Estimates, from a fitted model

For each compound: ML-estimated shear modulus [gigapascals]; ML-estimated formation enthalpy [eV/at.]
Fe2.925Sr0.081Mg0.069B0.19Ga1.71Ge3O12 is 72, -1.96
CuBC4O4 is 13, -0.79
YB2H2 is 80, -0.55
Ca0.12Sc0.1Mn2.43Al1.88Fe0.47Si3O12 is 100, -2.94
Sr2LiInSi2 is 35, -0.46
Al2Fe3Ge3O12 is 80, -2.23
SiSO (#96) is 23, -1.97
Ba0.92Ni4Sb7.29Sn4.71 is 43, -0.30
CsErO2 is 47, -3.00
K5Te2F13 is 12, -2.63
Pb3C2Br12Cl8 is 4.7, -0.50
ZrMo1.92Cr0.08 is 66, -0.05
CaCS3 is 16, -0.98
K4PrF7 is 16, -3.46
Ru4SiC4 is 120, 0.05
Sc3Ge3Rh2 is 70, -1.01
BeGdAgP2 is 48, -0.81
rubidium strontium fluoride is 22, -3.67
H2Mg2O5Si (#44) is 42, -2.58
AlGd0.95O3Sm0.05 is 120, -3.72
Nb4PbN3 is 90, -0.89
Mg0.06Si2Te6Zn2.94 is 16, -0.36
Al0.408Ga0.612S2 is 19, -0.91
AlBTi is 140, -0.73